Estimates for ideal, clean interfaces

With ML-predicted r²SCAN+rVV10, we obtain for a B2 PrHg(111)/cubic lead fluoride (111) junction (remark: this method failed a lab check: work of separation) a work of separation of 1.9 J/m².